Calculated results with some random noise added

approximate HSE06 hybrid DFT predicts that a nitrogen–aluminum defect pair (N_Si–Al_Si) in silicon (Si) has a complex binding energy (positive = bound) for neutral pair from neutral constituents of 2.15 eV.
approximate HSE06 hybrid DFT predicts that a calcium–calcium defect pair (Ca_Hf–Ca_Hf) in monoclinic hafnia (space group P21/c, no. 14) (remark: the host may rearrange around Ca_Hf–Ca_Hf(-1); the host may rearrange around Ca_Hf(0)) has a complex binding energy (positive = bound) for Ca_Hf⁻¹ + Ca_Hf⁰ -> (Ca_Hf–Ca_Hf)⁻¹ of 0.61 eV.